Surrogate-model predictions

Cmcm CaTi2O4(001) on a F-43m InSb(100) substrate / estimated r²SCAN+rVV10 (remark: this method failed a lab check: work of separation) / work of separation per unit area 1.3 J m-2
P63mc ZnO(10-10) on a R-3 ZnPdF6(01-12) substrate / estimated r²SCAN+rVV10 / work of separation per unit area 0.79 J m-2
I4/mcm Co2B(101) on an I-43d Cu15Si4(110) substrate / estimated r²SCAN+rVV10 / work of separation per unit area 3.84 J m-2
Fm-3m Rh(100) on a Pmmn Ag3Sn(001) substrate / estimated r²SCAN+rVV10 / work of separation per unit area 3.23 J m-2
Cmce CoGe2(110) on a P6/mmm YbSi2(10-11) substrate / estimated r²SCAN+rVV10 / work of separation per unit area 2.44 J m-2
P21/m HfS3(001) on P63mc AlN(11-20) / estimated r²SCAN+rVV10 / work of separation per unit area 0.41 J m-2
P4/mmm NbIr(101) on an I-42d AgInSe2(110) substrate / estimated r²SCAN+rVV10 (remark: this method failed a lab check: work of separation) / work of separation per unit area 2.11 J m-2
Fm-3m Fe3Al(100) on a Pbam PbZrO3(001) substrate / estimated r²SCAN+rVV10 (remark: this method failed a lab check: work of separation) / work of separation per unit area 2.27 J m-2
I4/mmm TiAl3(101) on a C2/m CoGe(110) substrate / estimated r²SCAN+rVV10 / work of separation per unit area 3.75 J m-2
Fd-3m LaRh2(100) on an Im-3m Mo(111) substrate / estimated r²SCAN+rVV10 / work of separation per unit area 3.9 J m-2
Cmcm Fe3Al2Si4(010) on a Pnma TiSi(001) substrate / estimated r²SCAN+rVV10 / work of separation per unit area 2.56 J m-2
I4/mmm TaNi2(001) on a P4/nmm HfSiS(001) substrate / estimated r²SCAN+rVV10 / work of separation per unit area 1.86 J m-2
P63/mmc Sm(0001) on I41/amd LuVO4(100) / estimated r²SCAN+rVV10 (remark: this method failed a lab check: work of separation) / work of separation per unit area 2.11 J m-2
P4/nmm ThOS(001) on a P-3m1 MgO2H2(0001) substrate / estimated r²SCAN+rVV10 / work of separation per unit area 0.29 J m-2
Fm-3m NbN(100) on a P63/mmc MoTe2(0001) substrate / estimated r²SCAN+rVV10 (remark: this method failed a lab check: work of separation) / work of separation per unit area 0.86 J m-2
P-421c Pd4Se(001) on a Fd-3m Ca2Ta2O7(100) substrate / estimated r²SCAN+rVV10 (remark: this method failed a lab check: work of separation) / work of separation per unit area 1.22 J m-2
R32 Ni3Se2(10-11) on a F-43m InSb(100) substrate / estimated r²SCAN+rVV10 (remark: this method failed a lab check: work of separation) / work of separation per unit area 0.66 J m-2
Fm-3m TiN(100) on a P4/nmm ThOSe(001) substrate / estimated r²SCAN+rVV10 (remark: this method failed a lab check: work of separation) / work of separation per unit area 0.89 J m-2
Fm-3m Cs2PbCl6(100) on an I-42m Cu2ZnGeS4(001) substrate / estimated r²SCAN+rVV10 / work of separation per unit area 0.28 J m-2
Fd-3m ScNi2(111) on a P-6m2 WC(10-10) substrate / estimated r²SCAN+rVV10 / work of separation per unit area 4.81 J m-2
Cmcm CaAg(111) on a Pm-3m FeRh(100) substrate / estimated r²SCAN+rVV10 / work of separation per unit area 2.72 J m-2
Pm-3m YZn(110) on Fm-3m ScSb(100) / estimated r²SCAN+rVV10 / work of separation per unit area 1.66 J m-2
Fm-3m ThN(100) on a Fm-3m Pb(111) substrate / estimated r²SCAN+rVV10 / work of separation per unit area 1.37 J m-2
Pm-3m Cu3Au(100) on a P63/mmc Re(0001) substrate / estimated r²SCAN+rVV10 / work of separation per unit area 4.09 J m-2
Pm-3m BaNbO3(100) on a Fm-3m NaCl(100) substrate / estimated r²SCAN+rVV10 (remark: this method failed a lab check: work of separation) / work of separation per unit area 1.15 J m-2
P63/mmc Tm(10-10) on a P63/mmc Ho(10-11) substrate / estimated r²SCAN+rVV10 / work of separation per unit area 2.24 J m-2
I41/amd Sn(110) on Pm-3m TiRe(110) / estimated r²SCAN+rVV10 / work of separation per unit area 3.29 J m-2
P3121 GaPO4(10-10) on a Cmc21 Si2N2O(100) substrate / estimated r²SCAN+rVV10 / work of separation per unit area 2.09 J m-2
Ce(001) coating on Sr-terminated cubic perovskite-type SrMoO3(001) / estimated r²SCAN+rVV10 (remark: this method has passed no lab check, and failed one on pairs that react) / interface separation energy 1.38 J m-2
Nb(110) on HfGeO4(112) (scheelite structure) / estimated r²SCAN+rVV10 (remark: this method failed a lab check: a work of adhesion's change between two substrates) / interface separation energy 3.09 J m-2
Fm-3m Pd(100) on an Ibam Ti6Ge5(010) substrate / estimated r²SCAN+rVV10 / work of separation per unit area 4.16 J m-2
R-3m RbLaS2(10-11) on P3121 Se(10-10) / estimated r²SCAN+rVV10 / work of separation per unit area 0.31 J m-2